Surrogate-model predictions

ML-estimated r²SCAN+rVV10 run on bcc V(110) deposited on cubic TiC(100) finished: work of separation = 4.4 J/m²
ML-estimated r²SCAN+rVV10 run on Ga(010) deposited on LaInO3(010) (orthorhombic perovskite structure) (remark: this method failed a lab check: a work of adhesion's change between two substrates) finished: work of separation = 2.5 J/m²
ML-estimated r²SCAN+rVV10 run on tetragonal Fe2B(101) deposited on MAX-phase Ti2GaN(0001) finished: work of separation = 5.2 J/m²
ML-estimated r²SCAN+rVV10 run on orthorhombic LaOS(201) deposited on cubic InAs(100) finished: work of separation = 0.9 J/m²
ML-estimated r²SCAN+rVV10 run on monoclinic Sr2Ru3O10(100) deposited on fcc Cu(100) finished: work of separation = 1.8 J/m²
ML-estimated r²SCAN+rVV10 run on cubic Cu3NbSe4(110) deposited on rhombohedral LaAlO3(10-14) finished: work of separation = 0.9 J/m²
ML-estimated r²SCAN+rVV10 run on CsCl-type PrCd(111) deposited on cubic YMg(110) finished: work of separation = 1.8 J/m²
ML-estimated r²SCAN+rVV10 run on hexagonal Cr2AlC(0001) deposited on monoclinic ZrTe3(001) finished: work of separation = 1.9 J/m²